Machine-learning estimates (not calculations).

ML-r²SCAN+rVV10 with HSE06 band edges run on ZrRu(100)/CaSc2O4(001) stack (remark: this method failed a lab check) finished: electron Schottky barrier = 1.16 eV
ML-r²SCAN+rVV10 with HSE06 band edges run on Pm-3m YZn(110) on P4mm BaTiO3(100) (remark: this method failed a lab check) finished: electron Schottky barrier = 0.07 eV
ML-r²SCAN+rVV10 with HSE06 band edges run on Al(111)/MgNb2O6(110) stack (remark: this method failed a lab check) finished: electron Schottky barrier = 0.73 eV
ML-r²SCAN+rVV10 with HSE06 band edges run on MnSb(10-11)/MgGeAs2(110) stack (remark: this method failed a lab check) finished: electron Schottky barrier = 0.80 eV
ML-r²SCAN+rVV10 with HSE06 band edges run on Cmc21 MoP2(010) on Pbcm TlF(100) (remark: this method failed a lab check) finished: electron Schottky barrier = 2.07 eV
ML-r²SCAN+rVV10 with HSE06 band edges run on TmAu(110)/BAs(111)B stack (remark: this method failed a lab check; 4f levels left out) finished: electron Schottky barrier = 1.35 eV
ML-r²SCAN+rVV10 with HSE06 band edges run on hexagonal YSi2(10-10)/InNbO4(110) stack (remark: this method failed a lab check) finished: electron Schottky barrier = 0.88 eV
ML-r²SCAN+rVV10 with HSE06 band edges run on YPt3(100)/IrF3(01-12) stack (remark: this method failed a lab check) finished: electron Schottky barrier = 2.33 eV